Machine-learning estimates, not calculations

Q: What does estimated HSE06 give for a complex of Ca at an Al site and Cu replacing an Al atom in θ-Al2O3 (space group C2/m)?
A: The binding energy of the -3 complex is -0.79 eV.

Task: estimate the estimated HSE06 result for a single Li atom replacing Ti in the first coordination shell of the Li_Ti substitutional defect in anatase TiO2.
Answer: binding energy (attraction positive) for Li_Ti(0) + Li_Ti(+1) → Li_Ti–Li_Ti(+1) 1.16 eV

Q: What does ML-estimated HSE06 give for a complex of nitrogen substituting for oxygen and an oxygen atom occupying a silicon site in α-quartz SiO2?
A: The neutral-state association energy is 2.98 eV.

Q: What does surrogate HSE06 give for the F_i-Na_i complex in monoclinic HfO2 (space group P21/c)?
A: The binding energy (positive if they attract) (F_i(0) + Na_i(+1) → F_i–Na_i(+1)) is 0.45 eV.

Q: What does ML-HSE06 give for the nearest-neighbour pair of a single Ga atom replacing Sc and an extra H atom between lattice sites in bixbyite Sc2O3?
A: The binding energy of the complex formed via Ga_Sc(0) + H_i(-1) → Ga_Sc–H_i(-1) is 0.34 eV.

Task: estimate the ML-HSE06 result for the Ca_Zn-Ti_Zn pair in wurtzite ZnO.
Answer: fixed-charge binding energy (q = +1) 0.08 eV

Task: estimate the surrogate HSE06 result for the Pd_Si-Sn_Si pair in Si-I.
Answer: binding energy (positive if they attract) (Fermi level at mid-gap) 0.24 eV

Task: estimate the ML-estimated HSE06 result for the first-neighbour pair formed by interstitial K and F at a site normally held by O in alpha-quartz GeO2 (space group P3121).
Answer: binding energy (positive if they attract) (F_O(+1) + K_i(+1) → F_O–K_i(+2)) -0.46 eV

Q: What does surrogate HSE06 give for Ca on Ga's site next to Re on Ga's site in cubic GaAs?
A: The binding energy for E_F pinned at the conduction band's bottom is 0.01 eV.

Q: What does ML-HSE06 give for N at an interstitial site next to one Zn atom in place of a host Ga atom in β-Ga2O3 (space group C2/m)?
A: The binding energy (positive if they attract) (Zn_Ga(0) + N_i(+2) → Zn_Ga–N_i(+2)) is 0.8 eV.

Q: What does ML-estimated HSE06 give for the Zn_Zr-Cr_i pair in monoclinic ZrO2 (space group P21/c)?
A: The energy lowering upon pairing, Zn_Zr(-2) + Cr_i(+1) → Zn_Zr–Cr_i(-1) is 1.27 eV.

Q: What does estimated HSE06 give for the B_Si-N_i pair in 4H-SiC?
A: The complex binding energy with E_F at the valence band's top is 2.97 eV.

Task: estimate the ML-predicted HSE06 result for the first-neighbour pair formed by Se on the S sublattice and one Re atom in place of a host W atom in bulk 2H-WS2.
Answer: binding energy (positive if they attract) (Fermi level at the valence band's top) -0.11 eV

Task: estimate the estimated HSE06 result for the P_Zn-H_i pair in zinc-blende ZnS.
Answer: association energy for P_Zn(+1) + H_i(+1) → P_Zn–H_i(+2) 0.19 eV

Q: What does surrogate HSE06 give for a vacancy on the In sublattice and interstitial Na on neighbouring sites in cubic In2O3?
A: The binding energy of the pair in charge state -2 is 2.45 eV.

Q: What does ML-estimated HSE06 give for P replacing a Ge atom beside substitutional Bi on the Ge sublattice in zinc-blende SiGe (an ordered alloy)?
A: The energy lowering upon pairing, Bi_Ge(+1) + P_Ge(+1) + 2 e⁻ → Bi_Ge–P_Ge(0) is 0.19 eV.